Calculated results with some random noise added

formula, symmetry, system, functional, remark, result
"hafnon, HfSiO4", -, complex of the Y-on-Hf substitution and F at a site normally held by O at nearest-neighbour separation, approximate HSE06, -, binding energy for F_O(+1) + Y_Hf(0) → F_O–Y_Hf(+1) 0.54 eV
beta-Ga2O3, C2/m, 1NN complex of the H interstitial with Ca at a site normally held by Ga, approximate HSE06, -, complex binding energy with E_F at mid-gap 0.74 eV
α-Al2O3, -, complex of a C_O substitution and F replacing an O atom, approximate HSE06, C_O–F_O(-1) has rearranged away from the named sites, binding energy (positive if they attract) (C_O(-2) + F_O(+1) → C_O–F_O(-1)) 1.13 eV
CuAu-I ordered InGaAs2, P-4m2, "nearest-neighbor pair of a vacant Ga site and Si in place of one In atom, an ordered alloy", approximate HSE06, Si_In–v_Ga(0) may not be converged; Si_In–v_Ga can rearrange into a lower defect; v_Ga can rearrange into a lower defect, "complex binding energy, Si_In(+1) + v_Ga(-1) → Si_In–v_Ga(0) 0.41 eV"
zinc-blende InP, -, substitutional Sn on the In site adjacent to one Cd atom in place of a host In atom, approximate HSE06, -, binding energy with the Fermi level at the conduction band's bottom -0.08 eV
4H-SiC, -, "As_Si with a neighbouring V_Si, q = -2, unpaired electrons: 1", approximate r2SCAN, -, diffusion barrier (within the (0 0 1) plane) 2.8 eV
"crystalline InGaZnO4, with Ga and Zn ordered in rows", -, nearest-neighbor pair of a F_i interstitial and Al substituting for Zn, approximate HSE06, the host may rearrange around Al_Zn–F_i(+1); F_i can rearrange into a lower defect, "complex binding energy, Al_Zn(+1) + F_i(0) → Al_Zn–F_i(+1) 0.24 eV"
wurtzite GaN, -, Sn on the Ga sublattice with Sc on the Ga sublattice as its nearest neighbour, approximate HSE06, -, binding energy (positive if they attract) (Sc_Ga(0) + Sn_Ga(+1) → Sc_Ga–Sn_Ga(+1)) -0.07 eV
monoclinic HfO2, P21/c, F_O substitution paired with La substituting for Hf, approximate HSE06, -, E_B (neutral) 4.73 eV
tetragonal SrTiO3, -, interstitially diffusing As with charge +3, approximate r2SCAN, At the highest saddle the closed shell isn't the lowest electronic state, migration energy (in all three dimensions) 2.31 eV
Y2O3, Ia-3, "mobile interstitial Cl, q = +1, bixbyite", approximate r2SCAN, -, migration barrier (in all three dimensions) 1.76 eV
wurtzite AlN, -, B on Al's site next to S on N's site, approximate HSE06, -, +1/-1 ionization level above the VBM 5.22 eV
monoclinic ZrO2, P21/c, N_O-Ti_Zr complex, approximate HSE06, N_O–Ti_Zr(+7) may not be converged; the host may rearrange around Ti_Zr(+2), binding energy for N_O(+5) + Ti_Zr(+2) → N_O–Ti_Zr(+7) 1.26 eV
zinc-blende GaAs, -, Sn on Ga's site next to Sn on Ga's site, approximate HSE06, -, binding energy with pair and constituents neutral 0 eV
diamond, -, nearest-neighbour configuration of a vacancy left by a missing C atom and a single H interstitial, approximate HSE06, -, -1/-2 thermodynamic level below the CBM 1.05 eV
B1 MgO, -, complex of a single Ti atom replacing Mg and Sc substituting for Mg at nearest-neighbour separation, approximate HSE06, -, binding energy (positive if they attract) (Sc_Mg(0) + Ti_Mg(0) → Sc_Mg–Ti_Mg(0)) 1 eV
Y3Al5O12, Ia-3d, "zirconium migration by the interstitial mechanism, garnet, charge +2", approximate HSE06, "At the highest saddle the closed shell isn't the lowest electronic state; If the spin changes on the way, to 2 unpaired electrons, the barrier in r2SCAN could be as low as 1.94 eV; If the spin changes on the way, to 2 unpaired electrons, the barrier in HSE06 could be as low as 2.12 eV", energy barrier for diffusion (excluding formation) (in all three dimensions) 2.52 eV
α-quartz SiO2, -, S_O substitution beside Hf in place of one Si atom, approximate HSE06, some electrons of Hf_Si–S_O(-2) may be the host's own; the host may rearrange around Hf_Si–S_O(-2), binding energy associated with Hf_Si(-1) + S_O(0) + e⁻ → Hf_Si–S_O(-2) 1.27 eV
diamond cubic Si, Fd-3m, extra N atom between lattice sites next to Sn on the Si sublattice, approximate HSE06, -, binding energy (positive if they attract) (between neutral defects) 0.24 eV
2H-MoS2, P63/mmc, O-on-S substitution immediately neighbouring substitutional F on the S site, approximate HSE06, -, ε(+1/0) above the valence band maximum 0.42 eV
wurtzite ZnO, -, S_O substitution beside copper in place of one zinc atom, approximate HSE06, Cu_Zn–S_O can rearrange into a lower defect; at or just beyond a band edge in HSE06, E_C − ε(0/-1) -0.7 eV
hexagonal La2O3, -, Si on La's site, approximate HSE06, -, transition level above valence band (+1/-1) 5.48 eV
zinc-blende CdTe, -, P-on-Te substitution as a nearest neighbour of the P-on-Te substitution, approximate HSE06, the host may rearrange around P_Te(+1), binding energy (positive if they attract) (P_Te(+1) + P_Te(+1) → P_Te–P_Te(+2)) 1.1 eV
SiGe, F-43m, "O migration by the interstitial mechanism, ordered zinc-blende, charge 0", approximate HSE06, "The final single points moved r2SCAN's barrier by -0.16 eV, so it depends on the k-points, or on which electronic state a run finds", rate-limiting migration barrier (in all three dimensions) 2.36 eV
GeO2, P42/mnm, "interstitial carbon diffusion, rutile, charge +2", approximate r2SCAN, -, activation energy for migration (in all three dimensions) 3.13 eV
HfZrO4, Pc, "Sr substituting for Hf paired with W substituting for Hf, an ordered alloy", approximate HSE06, -, E_C − ε(-1/-2) 1.74 eV
germanium, -, Ga on Ge's site next to interstitial F, approximate HSE06, -, transition level above valence band (0/-2) 0.39 eV
zinc-blende ZnS, -, one Na atom in place of a host Zn atom next to Ag at a site normally held by Zn, approximate HSE06, -, binding energy (positive if they attract) (between neutral defects) 1.16 eV
WS2, P63/mmc, "interstitial Mo in charge state 0, bulk 2H", approximate r2SCAN, "r2SCAN's barrier changed by -0.24 eV from the smaller supercell to the larger, so it may not be converged in the cell's size; In r2SCAN, at the lowest form or the saddle, the supercell's whole layers have slid past each other by 0.3 Å, which one atom in a real crystal can't cause, so the real barrier may differ", energy barrier for diffusion (excluding formation) (within the (0 0 1) plane) 0.62 eV
rutile SnO2, -, Al(i) [+3], approximate r2SCAN, -, hopping barrier for long-range diffusion (along [0 0 1]) 0.35 eV
alpha-CaF2, -, nearest-neighbor pair of substitutional O on the F sublattice and O substituting for F, approximate HSE06, -, binding energy of the neutral pair 1.4 eV
hcp Ti, -, vacancy-assisted Ga on Ti sites (with V_Ti), approximate r2SCAN, -, migration enthalpy (within the (0 0 1) plane) 1.06 eV